Surrogate-model predictions

β-Ga2O3, Mo on the Ga sublattice directly beside Mo occupying one Ga site; ML-estimated HSE06; binding energy (positive if they attract) (Mo_Ga(+1) + Mo_Ga(+1) → Mo_Ga–Mo_Ga(+2)) -0.3 eV
diamond cubic Si (Fd-3m), interstitial Fe atom in the first coordination shell of a vacant Si site; estimated HSE06; fixed-charge binding energy for v_Si(-2) + Fe_i(0) → v_Si–Fe_i(-2) 1.92 eV
monoclinic zirconium oxide (P21/c), interstitial vanadium neighboring interstitial F; ML-predicted HSE06 (remark: shallow levels aren't counted); transition level below conduction band (-1/-2) 0.25 eV
monoclinic HfO2 (P21/c), Ag occupying one Hf site directly beside Cu occupying one Hf site; estimated HSE06 (remark: shallow levels aren't counted); transition level for -5/-6 relative to the VBM 3.85 eV
4H-SiC, Cl at an interstitial site in the first coordination shell of interstitial C; ML-HSE06 (remark: shallow levels aren't counted); ε(+1/0) above the valence band maximum 2.01 eV
Hf0.5Zr0.5O2 in hafnia's polar orthorhombic form, with Hf and Zr in alternate (001) planes, extra, interstitial copper atom beside tungsten substituting for hafnium; ML-predicted HSE06 (remark: shallow levels aren't counted); transition level above valence band (+2/+1) 3.27 eV
hexagonal GaN, Hf on Ga's site next to Mn on Ga's site; ML-predicted HSE06 (remark: shallow levels aren't counted); CBM-referenced depth of ε(+2/+1) 2.79 eV
α-Al2O3, substitutional Mo on the Al site paired with Re on the Al sublattice at nearest-neighbour distance; estimated HSE06 (remark: shallow levels aren't counted); transition level below conduction band (-2/-3) 0.49 eV
MgO (Fm-3m), F substituting for O next to Lu at a Mg site; ML-estimated HSE06 (remark: shallow levels aren't counted); thermodynamic +1/0 level above the valence band 5.93 eV
wurtzite AlN, complex of a P atom occupying a N site and a Cr_i interstitial; ML-HSE06 (remark: shallow levels aren't counted); transition level above valence band (+3/+2) 0.62 eV
rutile TiO2, Re on Ti's site next to Y on Ti's site; ML-estimated HSE06; neutral-state association energy 2.7 eV
germanium, Pd on Ge's site next to interstitial F; surrogate HSE06; neutral-state association energy 0.71 eV